Estimates, from a fitted model

Moreover, NdSm₆CrSe₃O₉ has an ML-estimated band gap E_g of 2.80 electronvolts.

Moreover, GeSeS has an ML-estimated lattice thermal conductivity of 4.6 W/(m K).

Moreover, Y₂I₂SO₁₁ has an ML-estimated band gap E_g of 5.12 electronvolts.

Moreover, iron platinum chromium sulfide (Fe₀.₉₈Pt₀.₀₂Cr₂S₄) has an ML-estimated room-temperature thermal conductivity of 2.99 W/m·K.